Approximate values: calculated results with some random noise added.

Approximate r2SCAN | B_i diffusion in fcc Ir | migration barrier (in all three dimensions) | about 2.1 eV
In the case of Ge_i diffusion in ordered crystalline InGaZnO4 (charge state +2), the migration barrier (along [0 1 0]) from approximate HSE06 is about 2.0 eV.
For a system consisting of K_i diffusion in corundum Al2O3 (charge state +1), the approximate r2SCAN migration barrier (within the (0 0 1) plane) is about 3.71 eV.
Using approximate HSE06, we find that the migration barrier (in all three dimensions) for P_i diffusion in bixbyite Y2O3 (charge state +5) (remark: r2SCAN's barrier changed by -0.50 eV from the smaller supercell to the larger, so it may not be converged in the cell's size) is about 2.74 eV.
In the approximate HSE06 description of Au migration by the interstitial mechanism in Si2N2O (Cmc21, orthorhombic, charge -1), the migration barrier (along [0 0 1]) is 1.0 eV.
For the migration barrier (in all three dimensions) for Ag_i diffusion in zinc blende GaAs (charge state +1), the approximate HSE06 value is about 0.6 eV.
Approximate r2SCAN migration barrier (in all three dimensions) for H migration by the interstitial mechanism in C (Fd-3m, diamond-cubic, charge -1): 2.4 eV.
Property: migration barrier (in all three dimensions); system: Ag_i diffusion in diamond-cubic C (charge state +1); approximate HSE06 value: 3.6 eV.
